A fitted model's guesses (not first-principles results).

When Sr<sub>2</sub>Pb<sub>3</sub>O<sub>8</sub> in C2, monoclinic is calculated with ML-r2SCAN shifted to the HSE06 gap, the birefringence at long wavelengths is 0.068. We ran ML-r2SCAN+rVV10 shifted to the HSE06 gap on RuS<sub>3</sub>Br<sub>8</sub> in P-1, triclinic and found that its birefringence at long wavelengths is 0.254. We ran ML-r2SCAN+rVV10 shifted to the HSE06 gap on Sn7H13W7IO4 in P-1 and found that its birefringence at long wavelengths is 0.35. We ran ML-r2SCAN+rVV10 shifted to the HSE06 gap on PaK<sub>2</sub>Te<sub>2</sub>Se<sub>6</sub> in C2/m, monoclinic and found that its birefringence at long wavelengths is 0.59. When SrLiCl<sub>3</sub> in Pnma, orthorhombic is calculated with ML-r2SCAN+rVV10 shifted to the HSE06 gap, the birefringence at long wavelengths is 0.0091. When TlY<sub>3</sub>O<sub>12</sub>Te<sub>2</sub> in P6<sub>3</sub>, hexagonal is calculated with ML-r2SCAN+rVV10 shifted to the HSE06 gap, the birefringence at long wavelengths is 0.042. We ran ML-r2SCAN+rVV10 shifted to the HSE06 gap on C6H20N4Si in P-1 and found that its birefringence at long wavelengths is 0.0233. When Ge<sub>13</sub>H<sub>24</sub>ClNO in P-1, triclinic is calculated with ML-r2SCAN+rVV10 shifted to the HSE06 gap, the birefringence at long wavelengths is 0.125. When AlIr<sub>2</sub>YCa<sub>2</sub>O<sub>7</sub> in Ima2, orthorhombic is calculated with ML-r2SCAN+U shifted to the HSE06 gap, the birefringence at long wavelengths is 0.43. We ran ML-r2SCAN+rVV10 shifted to the HSE06 gap on Ca(NbF6)F in P21/c and found that its birefringence at long wavelengths is 0.0221. When Li2H2Te in C2/c is calculated with ML-r2SCAN shifted to the HSE06 gap, the birefringence at long wavelengths is 0.055. When P2C5Cl6OF3 in P21212 is calculated with ML-r2SCAN+rVV10 shifted to the HSE06 gap, the birefringence at long wavelengths is 0.093.